CuZn3Ge4 in C2/m; ML-DFT-r2SCAN; perceptual lightness L* 85
monoclinic MoNi in P2$_{1}$/m, No. 11; ML-DFT-r2SCAN; perceptual lightness L* 82
Au5Ga2Bi in I4/mcm; ML-DFT-r2SCAN; perceptual lightness L* 88
tetragonal Ba$_{2}$SnZn in P4/mmm, No. 123; ML-DFT-r2SCAN; perceptual lightness L* 78
tetragonal CO$_{6}$PYb$_{2}$ in I4/m, No. 87; ML-DFT-r2SCAN; perceptual lightness L* 38
rhombohedral BiMn$_{3}$Sn in R$\bar{3}$m, No. 166; ML-DFT-r2SCAN; perceptual lightness L* 78
monoclinic BaGe$_{2}$InMg in Pm, No. 6; ML-DFT-r2SCAN; perceptual lightness L* 76
triclinic Cu$_{30}$InNi$_{7}$SmU$_{7}$ in P1, No. 1; ML-DFT-r2SCAN; perceptual lightness L* 81
tetragonal B$_{9}$MgSc$_{2}$ in P4/mmm, No. 123; ML-DFT-r2SCAN; perceptual lightness L* 68
tetragonal AlIr$_{2}$U$_{2}$ in P4/mbm, No. 127; ML-DFT-r2SCAN; perceptual lightness L* 79
trigonal Ir$_{5}$Ru$_{15}$Sn$_{8}$Zr$_{12}$ in P$\bar{3}$m1, No. 164; ML-DFT-r2SCAN; perceptual lightness L* 76
YIrGe5 in P4/mmm; ML-DFT-r2SCAN; perceptual lightness L* 81
tetragonal Mg$_{8}$Mn$_{4}$P in I4/mmm, No. 139; ML-DFT-r2SCAN; perceptual lightness L* 82
rhombohedral CuGe$_{2}$MgSc$_{4}$ in R$\bar{3}$m, No. 166; ML-DFT-r2SCAN; perceptual lightness L* 76
orthorhombic Ag$_{6}$AlMg$_{5}$ in Immm, No. 71; ML-DFT-r2SCAN; perceptual lightness L* 88
tetragonal CaIrSn$_{5}$ in P4/mmm, No. 123; ML-DFT-r2SCAN; perceptual lightness L* 82
cubic Ag$_{3}$Tl in Pm$\bar{3}$m, No. 221; ML-DFT-r2SCAN; perceptual lightness L* 93
cubic HoMn in Pm$\bar{3}$m, No. 221; ML-DFT-r2SCAN; perceptual lightness L* 72
Hf2CoPt9 in P4/mmm; ML-DFT-r2SCAN; perceptual lightness L* 81
Nb3ZrGe2C2 in P3m1; ML-DFT-r2SCAN; perceptual lightness L* 76
MgPd4Ag3 in I4/mmm; ML-DFT-r2SCAN; perceptual lightness L* 80
rhombohedral Ag$_{2}$Au$_{4}$Ba$_{6}$Mg$_{5}$Zn in R3m, No. 160; ML-DFT-r2SCAN; perceptual lightness L* 84
monoclinic Ga$_{5}$In$_{8}$Mg$_{2}$Ni$_{6}$Zr$_{10}$ in C2, No. 5; ML-DFT-r2SCAN; perceptual lightness L* 78
cubic Ag$_{6}$CMg$_{2}$ in Fm$\bar{3}$m, No. 225; ML-DFT-r2SCAN; perceptual lightness L* 86
cubic CuInNbRh in F$\bar{4}$3m, No. 216; ML-DFT-r2SCAN; perceptual lightness L* 78
BaGaCr2O8 in P-3; ML-r2SCAN+U; perceptual lightness L* 44
tetragonal MoPt$_{5}$Tc$_{4}$ in P4/mmm, No. 123; ML-DFT-r2SCAN; perceptual lightness L* 86
Cd2Pt3 in Immm; ML-DFT-r2SCAN; perceptual lightness L* 80
Mn2Nb2Al2Sb6RuRh7 in P4mm; ML-DFT-r2SCAN; perceptual lightness L* 77
Y2Rh4Zr3Sb in R3; ML-DFT-r2SCAN; perceptual lightness L* 74
hexagonal In$_{3}$NiSc$_{2}$ in P6$_{3}$/mmc, No. 194; ML-DFT-r2SCAN; perceptual lightness L* 76
trigonal Hf$_{2}$N$_{3}$Y in P$\bar{3}$m1, No. 164; ML-DFT-r2SCAN; perceptual lightness L* 95